Machine-learning estimates, not calculations

F-43m HoNiSb(110) on F-43m CdTe(100); estimated r²SCAN+rVV10; work of interfacial separation 1.03 J/m^2
Immm Ti3B4(001) on Fm-3m Rh(111); estimated r²SCAN+rVV10; work of interfacial separation 5 J/m^2
Zr(10-11) covered by RuB2(001); estimated r²SCAN+rVV10; work of interfacial separation 4.87 J/m^2
Hf5Si3(0001) covered by TbZn(111); estimated r²SCAN+rVV10; work of interfacial separation 2.99 J/m^2
P4/nmm ThOS(001) on P-4m2 AlInP2(100) [zincblende (110)]; estimated r²SCAN+rVV10; work of interfacial separation 0.85 J/m^2
TbMg(111) covered by MnAl(001); estimated r²SCAN+rVV10; work of interfacial separation 2.64 J/m^2
Sc2S3(001) covered by LiI(110); estimated r²SCAN+rVV10; work of interfacial separation 0.44 J/m^2
Na3As(0001) covered by YI3(0001); estimated r²SCAN+rVV10; work of interfacial separation 0.2 J/m^2
C2/m CoGe(110) on P-6m2 InSe(0001); estimated r²SCAN+rVV10 (remark: this method failed a lab check: work of separation); work of interfacial separation 0.72 J/m^2
Re(10-11) covered by Hf3Ge2(111); estimated r²SCAN+rVV10; work of interfacial separation 4.56 J/m^2
Fm-3m PmPo(100) on Fddd TiGe2(111); estimated r²SCAN+rVV10; work of interfacial separation 1.17 J/m^2
CsCl(110) covered by ScPt(111); estimated r²SCAN+rVV10 (remark: this method failed a lab check: work of separation); work of interfacial separation 0.71 J/m^2